Estimates for ideal, clean interfaces

Calculations on I-42d CuPN2(101) on Fm-3m MgO(100) with ML-r2SCAN+rVV10 yield a work of separation of 1.1 J/m².